ML estimates for materials that may not exist (not first-principles results)

FePd6AlB (P4/n, no. 85) by ML-DFT (r2SCAN) => predicted E_gap 0.00 eV
NpZnCd3Br6Cl6 (R-3, no. 148) by ML-r2SCAN+rVV10 => effective mass of a hole (m*h) 6.1 m_0
NiW23N48 (P1, no. 1) by ML-DFT (r2SCAN) => effective mass of a hole (m*h) 2.67 m_0
La4Ti3O12(10-14)/PbTe(100) interface by ML-r2SCAN+rVV10 (remark: this method failed a lab check) => work of separation 0.63 J/m^2